{"formula": "Cs2HfI5Cl", "sg": "I4mm", "xc": "ML-r2SCAN+rVV10", "electron DOS effective mass [m_0]": 2.2}
{"formula": "Ba5Y2O9I2", "sg": "P63/mmc", "xc": "ML-r2SCAN", "electron DOS effective mass [m_0]": 0.9}
{"formula": "Eu2GeI6", "sg": "P-31m", "xc": "ML-r2SCAN+rVV10", "electron DOS effective mass [m_0]": 1.0}
{"formula": "RaSr7I8F8", "sg": "P4/nmm", "xc": "ML-r2SCAN+rVV10", "electron DOS effective mass [m_0]": 0.7}
{"formula": "AgPS2", "sg": "R-3", "xc": "ML-r2SCAN", "electron DOS effective mass [m_0]": 5}
{"formula": "Ho2W5Se13", "sg": "P-1", "xc": "ML-r2SCAN+rVV10", "electron DOS effective mass [m_0]": 2.2}
{"formula": "K4Y2Pu2Mo3O20", "sg": "P-1", "xc": "ML-r2SCAN+U", "electron DOS effective mass [m_0]": 12}
{"formula": "AlSnTaO6", "sg": "P312", "xc": "ML-r2SCAN+rVV10", "electron DOS effective mass [m_0]": 1.0}
{"formula": "Ra5Ca3Mn7TiO24", "sg": "Cm", "xc": "ML-r2SCAN+U", "electron DOS effective mass [m_0]": 5}
{"formula": "SrCdHf2O6", "sg": "P42/nmc", "xc": "ML-r2SCAN", "electron DOS effective mass [m_0]": 0.5}
{"formula": "Ga4MgCr3O12", "sg": "P-1", "xc": "ML-r2SCAN+U", "electron DOS effective mass [m_0]": 5}
{"formula": "Ge16H19OP", "sg": "Pc", "xc": "ML-r2SCAN+rVV10", "electron DOS effective mass [m_0]": 1.5}